These calculated values have been blurred a little, so none is exact.

This section concerns a bilayer with GaSe on top of PdSe2, whose Ec(top layer) - Ec(bottom layer) in approximate r2SCAN+rVV10 with HSE06 band edges is 0.01 eV.
Method: approximate DFT-r2SCAN; property: W_sep (unrelaxed); structure: a-ZrO2 with a Nb3Sb metal gate (remark: a learned potential made the glass); value: 1.56 J/m^2.
For Al0.6875Ga0.3125As/AlAs0.8125P0.1875 on GaAs(001), the Ec(second layer) - Ec(first layer) at the approximate HSE06+SOC level of theory is about -0.17 eV.
Result for Sn_{i} migration in tetragonal HfSiO4 (hafnium orthosilicate) (I41/amd, zircon-type, q=0) (remark: The lowest form's or the saddle's largest moves, in the smaller cell and then in HSE06, add up to over 0.8 Å, so HSE06's value is less sure), approximate DFT-r2SCAN level, three-dimensional diffusion barrier (upper limit): 1.2 eV.
Approximate DFT-r2SCAN W_sep (unrelaxed) for Au on amorphous ZrO2 (remark: a learned potential made the glass): 0.47 J/m^2.
Turning to Zr migration by the interstitial mechanism in SiO2 (P3221, α-quartz, charge +2, unpaired electrons: 2), the approximate DFT-HSE06 migration barrier Em in the [0 0 1] direction amounts to about 0.6 eV.
Here the energy at the Ga site in the seventh atomic layer of GaAs relative to the main interface site for Mg in place of Ga or In at the interface of In0.25Ga0.75As on GaAs(001) (1.56×10¹⁴ per cm²) is given by approximate DFT-r2SCAN as about 0.2 eV.
Note that the approximate r2SCAN+rVV10 work of separation (WoS) for Cmcm ScSi(010) on P4mm BaTiO3(110) (remark: this method failed a lab check: work of separation) is 1.36 J/m^2.
What does approximate r2SCAN (Ansatz, on a learned potential's structure, mesh ang: 32) give for the E_seg per defect of a (10-11) grain boundary in ruthenium doped interstitially with oxygen at position 3? about -0.64 eV.
For the (0 0 1) in-plane migration barrier of Si migration by the vacancy mechanism in ZnO (P63mc, wurtzite, on Zn's site, paired with a vacancy of Zn, charge 0), approximate DFT-HSE06 yields about 2.74 eV.
Using approximate r2SCAN+rVV10 with HSE06 band edges, we find that the φBn for Cu(111) on MoO3(100) (molybdite structure) is 0.46 eV.
The metastable transition level (5+/4+) above Ev obtained with approximate DFT-r2SCAN for S on O's site next to Ta on Hf's site in monoclinic HfO2 (P21/c) (remark: S_O–Ta_Hf(+5) may not be converged; the host may rearrange around S_O–Ta_Hf(+5); a level of S_O–Ta_Hf may be missing) is about 1.38 eV.
Approximate DFT-r2SCAN puts the lowest site segregation energy ΔE_seg for B solute in Ni at 500 K at about -1.65 eV.
The approximate DFT-r2SCAN prediction for the metastable double donor level (2+/+) above Ev of Al on Zn's site next to In on Zn's site in zinc-blende ZnSe (F-43m) is 1.5 eV.
In the case of C at the N position adjacent to B at the Si position (C_{N}–B_{Si}) in beta-trisilicon tetranitride, the E_bind (positive = bound) for neutral defects from approximate DFT-HSE06 is about 1.20 eV.
The approximate DFT-HSE06 result for the (0 0 1) in-plane migration barrier of Au_{i} migration in hexagonal BeO (beryllia) (P63mc, wurtzite, q=+1) is 0.59 eV.
At the approximate r2SCAN+rVV10 with HSE06 band edges level, the Ev(bottom layer) - Ev(top layer) for a bilayer with WSe2 on top of TiNBr (remark: unreliable, as it has next to no gap; this method failed a lab check: barrier for holes) is -1.7 eV.
